Predictions of a model fitted to DFT for real and hypothetical materials (not first-principles results):

ML-r²SCAN run on BGaN2 (I-42d) finished: polaron-renormalised hole mass = 0.85 m_e
ML-r2SCAN+rVV10 and r2SCAN run on CsDySe2 (Cm) finished: polaron-renormalised hole mass = 1.18 m_e
ML-r²SCAN run on Sr2TaN3 (C2/m) finished: polaron-renormalised hole mass = 2.30 m_e
ML-r²SCAN run on CaP2 (P21/c) finished: polaron-renormalised hole mass = 0.72 m_e
ML-r2SCAN+rVV10 and r2SCAN run on Ge2SiTe3 (P3m1) finished: polaron-renormalised hole mass = 0.182 m_e
ML-r2SCAN+rVV10 and r2SCAN run on AgNiVO4 (R-3) finished: polaron-renormalised hole mass = 7.6 m_e
ML-r2SCAN+rVV10 and r2SCAN run on NiBaS6 (Pm) finished: polaron-renormalised hole mass = 2.18 m_e
ML-r²SCAN run on ZnBiO3 (P21/c) finished: polaron-renormalised hole mass = 4.6 m_e
ML-r²SCAN run on La4In2WO12 (R3) finished: polaron-renormalised hole mass = 9.7 m_e
ML-r²SCAN run on C18H14N2O4S (C2/c) finished: polaron-renormalised hole mass = 7.5 m_e
ML-r2SCAN+rVV10 and r2SCAN run on BeIn4Sb4Se (R3m) finished: polaron-renormalised hole mass = 0.345 m_e
ML-r²SCAN run on Nd3UO6Br3 (P63/m) finished: polaron-renormalised hole mass = 2.02 m_e